Learned estimates of DFT results for known or invented materials:

the Hg₀.₁₂₅Zn₀.₈₇₅S₀.₃₇₅Te₀.₆₂₅–In₀.₁₂₅Al₀.₁₂₅Ga₀.₇₅As₀.₈₁₂₅Sb₀.₁₈₇₅ heterointerface grown on AlAs₀.₄₃₇₅P₀.₅₆₂₅(001) was studied in ML-HSE06 + spin-orbit coupling (remark: this method failed a lab check), where its band offset VBM(Hg₀.₁₂₅Zn₀.₈₇₅S₀.₃₇₅Te₀.₆₂₅) − VBM(In₀.₁₂₅Al₀.₁₂₅Ga₀.₇₅As₀.₈₁₂₅Sb₀.₁₈₇₅) equals -0.32 eV.

Antisite In on the Ag sublattice in AgInGeSe₄ in I4̄, no. 82 (growth conditions giving the lowest defect formation energy) was studied in ML-r2SCAN+rVV10 with HSE06 band edges (remark: further charges may be stable), where its E_form (E_F at midgap) equals 0.84 eV.

Within ML-HSE06 + spin-orbit coupling, In0.0625Al0.8125Ga0.125As/ZnSe0.8125Te0.1875 on GaAs(001) (remark: this method failed a lab check) is found to have a band offset CBM(ZnSe₀.₈₁₂₅Te₀.₁₈₇₅) − CBM(In₀.₀₆₂₅Al₀.₈₁₂₅Ga₀.₁₂₅As) of -0.15 eV.

the Ga(010)/NaTaO₃(120) interface was studied in ML-r2SCAN+rVV10 with HSE06 band edges, where its electron injection barrier equals 0.00 eV.

Within ML-r2SCAN+rVV10 with HSE06 band edges, Co(0001) on SiC(11−20) (4H structure) is found to have an electron injection barrier of 1.49 eV.

the interface between largely disordered CuTi and a-HfO₂, with 2 O/nm² at the interface was studied in ML-r2SCAN (remark: a learned potential made the glass), where its unrelaxed work of adhesion equals 3.81 J/m^2.

the interface between Mg₃Ir and a-HfSiO₄ was studied in ML-r2SCAN (remark: a learned potential made the glass), where its unrelaxed work of adhesion equals 1.49 J/m^2.

LaSc₂Ag in P4/mmm, no. 123 was studied in ML-r2SCAN, where its ω_p equals 3.66 eV.

the 1T-TaSe₂/1L MoTe₂ contact was studied in ML-r2SCAN+rVV10 with HSE06 band edges (remark: this method failed a lab check), where its electron injection barrier equals 1.08 eV.

Within ML-r2SCAN+rVV10, amorphous indium silicon oxide (In₀.₆₆Si₀.₃₄O₁.₆₇) (remark: a learned potential made the glass) is found to have a modulus of elasticity in tension of 92 GPa.

Within ML-r2SCAN+rVV10 with HSE06 band edges, the graphite/1L BiOI contact (remark: this method failed a lab check) is found to have an electron injection barrier of -0.15 eV.

Within ML-r2SCAN with HSE06 band edges, Ba vacancy in BaSc2Pd3O10 in P21/m (in the growth that favours it most) (remark: further charges may be stable) is found to have an E_form (E_F at midgap) of 2.32 eV.